Machine-learning estimates, not calculations

4H-SiC, Pt-for-C substitution adjacent to a vanadium-for-Si substitution
functional: ML-estimated HSE06 hybrid DFT
remark: shallow levels aren't counted
(-/2-) level relative to the valence band maximum: 2.84 eV

wurtzite GaN, Ca_Ga-Hf_Ga complex
functional: ML-HSE06
remark: shallow levels aren't counted
distance of the +1/0 level below the conduction band: 3.05 eV

Si-I, Fe_i interstitial beside a Fe atom at an interstitial site
functional: estimated HSE06
binding energy (positive if they attract) (Fe_i(0) + Fe_i(0) → Fe_i–Fe_i(0)): 0.35 eV

monoclinic ZrO2, first-neighbour pair formed by one C atom in an interstitial position and one Mn atom in an interstitial position
functional: surrogate HSE06
remark: shallow levels aren't counted
E(-2/-3) − E_VBM: 4.96 eV

Hf0.5Zr0.5O2 in hafnia's polar orthorhombic form, with Hf and Zr in alternate (001) planes, Ta at a Hf site beside Fe in place of one Zr atom
functional: surrogate HSE06
complex binding energy, Fe_Zr(-2) + Ta_Hf(-3) → Fe_Zr–Ta_Hf(-5): -0.44 eV

β-Si3N4 (P63/m), Zr_Si-O_i complex
functional: ML-HSE06
remark: shallow levels aren't counted
0/-2 level, VBM-referenced: 2.33 eV

cubic Y2O3, complex of C at an O site and a Cu atom at an interstitial site
functional: ML-estimated HSE06
binding energy of the +2 complex: 0.69 eV

GeO2, mobile interstitial Mn carrying total charge +1, α-quartz
functional: estimated r2SCAN
kinetic barrier to long-range diffusion: 0.47 eV

HfO2 (Pca21), nearest-neighbor pair of interstitial oxygen and a Na_i interstitial
functional: surrogate HSE06
binding energy (positive if they attract) (Na_i(+1) + O_i(-2) → Na_i–O_i(-1)): 0.75 eV

zinc-blende SiGe (F-43m), Li_i defect adjacent to F at an interstitial site, an ordered alloy
functional: ML-HSE06
binding energy (positive if they attract) (F_i(+1) + Li_i(+1) → F_i–Li_i(+2)): -0.04 eV

diamond (C), Sn-on-C substitution and an interstitial Mn atom side by side
functional: ML-estimated HSE06
remark: shallow levels aren't counted
transition level above valence band (0/-1): 4.87 eV

bulk 2H-WSe2, one Sc atom in place of a host W atom next to substitutional Ba on the W site
functional: estimated HSE06
remark: shallow levels aren't counted
thermodynamic 0/-1 level above the valence band: 0.51 eV

zircon-type ZrSiO4, one W atom in place of a host Si atom with a vacancy on the O sublattice as its nearest neighbour
functional: ML-HSE06
neutral binding energy: 1.61 eV

α-Al2O3, tungsten replacing an aluminum atom beside nitrogen on the oxygen site
functional: estimated HSE06
equilibrium binding energy at the valence band's top: -2.89 eV

rutile SnO2, I on O's site next to Re on Sn's site
functional: ML-estimated HSE06
pair binding energy at total charge +2: -0.16 eV

cubic ZnS, Ta in place of one Zn atom paired with a Cr_i interstitial
functional: ML-estimated HSE06
binding energy (attraction positive) for Ta_Zn(+1) + Cr_i(0) → Ta_Zn–Cr_i(+1): 0.55 eV